Estimates from a network trained on simulations for real and hypothetical materials (not simulated directly)

a-La–Al–O (30.8 at.% La, 9.2 at.% Al and 60 at.% O); ML-r²SCAN with HSE06's shift (remark: a learned potential made the glass; this method failed a lab check); estimated optical gap E_opt from Tauc extrapolation: 5.17 eV
Gd2NbO5 (Cm); ML-r²SCAN (remark: without LO-TO splitting); highest phonon wavenumber at q = 0 (without LO–TO splitting): 744 cm⁻¹
Cr₂O₆SnTi (R3); ML-HSE; optical dielectric constant: 5.95
Ce₃Cu₄Fe₄O₂ (Pm); ML-HSE; estimated energy band gap: 0.00 eV